According to ML-r2SCAN meta-GGA, V3ThO [C2/m] has an elastic constant (C12) of 87 GPa.
At the ML-r2SCAN meta-GGA level, Zn2NiB7O18 [P2/c] shows a cohesive energy of 5.58 eV/atom.
According to ML-r2SCAN meta-GGA, SrCa2O2 [P4/nmm] has a net magnetic moment of 0.001 μB/atom.
At the ML-r²SCAN+rVV10 and r²SCAN level, Ag4HfO4 [I-42m] shows an elastic constant (C66) of 18.4 GPa.